{"formula": "a-Al2O3–Y2O3–TiO2 (32.8 mol% Al2O3, 27.2 mol% Y2O3, 40 mol% TiO2)", "xc": "ML-r²SCAN+rVV10", "remark": "a learned potential made the glass", "density [g/cc]": 4.2}
{"formula": "tetragonal Rb2TlAgAu2F12", "sg": "P-4m2, No. 115", "xc": "ML-r²SCAN", "estimated Eg [eV]": 1.2}
{"formula": "Pt3Si contact on c-BN(110)", "xc": "ML-r²SCAN with HSE06 band edges", "remark": "this method failed a lab check", "ΦBn [eV]": 2.9}
{"formula": "monoclinic LaHfO2(AsO4)", "sg": "P2/c, No. 13", "xc": "ML-r²SCAN+rVV10", "valence-band hole effective mass [m_0]": 3.2}